amorphous Ga20As12Se68 by ML-r²SCAN+D3 (remark: a learned potential made the glass) => formation energy -0.26 eV per atom
Al1 N1 O1 Zn1 in Pmc2_1, #26, Li-on-Zn substitution by ML-DD-RSH-CAM (remark: further charges may be stable) => acceptor level (0/-) above E_v 1.86 eV
4H-SiC(000-1) covered by FeGe by ML-r²SCAN with HSE06 band edges (remark: this method failed a lab check) => n-type Schottky barrier height 1.40 eV
Ba1 Ca3 Se4 in P6_3/mmc, #194 by ML-r²SCAN and r²SCAN+rVV10 => static dielectric constant κ 11.4
C21H19N3O4 in P1, #1 by ML-HSE06 => estimated band-gap energy 3.27 eV
Tl(0001) on Ga2O3(01−12) (corundum structure) by ML-r²SCAN+rVV10 (remark: this method failed a lab check) => interfacial work of separation 0.76 J/m²
Sb2 Si2 Ti5 in Cmce, #64 by ML-r2SCAN => shear modulus G 61 GPa
Ag4 Mg1 Zn3 (211) in Im-3m, #229 by ML-r2SCAN => E_surf 1.08 J/m²